formula & symmetry & system & theory & remark & result \\
\hline
monoclinic NbYO4 & P2/c & single Nb ↔ Y site swap, charge: 0 & ML-r²SCAN & - & total energy change on exchanging the positions of two nearby atoms 2.57 eV \\
junction between In0.3125Al0.6875As0.75Sb0.25 and In0.25Ga0.75As0.25Sb0.75 grown on InP(001) & - & - & ML-HSE06 + spin-orbit coupling & this method failed a lab check & hole barrier from In0.3125Al0.6875As0.75Sb0.25 into In0.25Ga0.75As0.25Sb0.75 -0.78 eV \\